BL ZrCu2S4 by ML-r²SCAN+rVV10 (remark: this method failed a lab check) -> work of adhesion 0.357 J/m^2
bilayer Rh3Te4 by ML-r²SCAN+rVV10 (remark: this method failed a lab check) -> work of adhesion 0.702 J/m^2
bilayer NbOsSe4 by ML-r²SCAN+rVV10 (remark: this method failed a lab check) -> work of adhesion 0.366 J/m^2
BL Ta3SiTe6 by ML-r²SCAN+rVV10 (remark: this method failed a lab check) -> work of adhesion 0.362 J/m^2
BL CaSeO3 by ML-r²SCAN+rVV10 (remark: this method failed a lab check) -> work of adhesion 0.311 J/m^2
bilayer Ta2AgS4 by ML-r²SCAN+rVV10 (remark: this method failed a lab check) -> work of adhesion 0.404 J/m^2
bilayer Li2WSe4 by ML-r²SCAN+rVV10 (remark: this method failed a lab check) -> work of adhesion 0.205 J/m^2
BL La2Se2S by ML-r²SCAN+rVV10 (remark: this method failed a lab check) -> work of adhesion 0.315 J/m^2
BL CoTeS3 by ML-r²SCAN+rVV10 (remark: this method failed a lab check) -> work of adhesion 0.452 J/m^2
BL TaSeCl by ML-r²SCAN+rVV10 (remark: this method failed a lab check) -> work of adhesion 0.289 J/m^2
BL LuTe3 by ML-r²SCAN+rVV10 (remark: this method failed a lab check) -> work of adhesion 0.391 J/m^2
BL YGaI by ML-r²SCAN+rVV10 (remark: this method failed a lab check) -> work of adhesion 0.236 J/m^2
BL CdCl2 by ML-r²SCAN+rVV10 (remark: this method failed a lab check) -> work of adhesion 0.181 J/m^2
BL CdSe2 by ML-r²SCAN+rVV10 (remark: this method failed a lab check) -> work of adhesion 0.351 J/m^2
BL ThTe2I2 by ML-r²SCAN+rVV10 (remark: this method failed a lab check) -> work of adhesion 0.214 J/m^2
BL TlSe3 by ML-r²SCAN+rVV10 (remark: this method failed a lab check) -> work of adhesion 0.367 J/m^2